Neural-network predictions for known or invented materials (not simulated directly).

formula & symmetry & system & theory & remark & result \\
\hline
rhombohedral AgTaRh2Ba6 & R3 & - & ML-r²SCAN & - & compression modulus 19 GPa \\
Zr3In/AlN (10-10) interface & - & - & ML-r²SCAN with HSE06 band edges & this method failed a lab check & electron injection barrier 2.3 eV \\
tetragonal CrSrC & P4/nmm & (100) surface plane & ML-r²SCAN+rVV10 & - & electron work function 2.9 eV \\
cubic SnTe (100)/AlLaN2 (010) [Pmc21] [wurtzite (10-10)] heterointerface & - & - & ML-r²SCAN+rVV10 with HSE06 band edges & - & valence band offset of the film with respect to the substrate 1.4 eV \\
hexagonal GaSr3N3 & P63/m & - & ML-DD-RSH-CAM with spin-orbit coupling & - & predicted band-gap energy 1.8 eV \\
tetragonal Al5AuRu & P4/mmm & - & ML-r²SCAN & - & unscreened plasma frequency 5.6 eV \\
Ga2O3 & Pbcn & interstitial Li & ML-HSE & further charges may be stable & ε(+/0) − E_v 4.3 eV \\
cubic VN (100)/monoclinic SrBi2O4 (100) & - & - & ML-r²SCAN+rVV10 & this method failed a lab check & interfacial work of separation 0.5 J/m² \\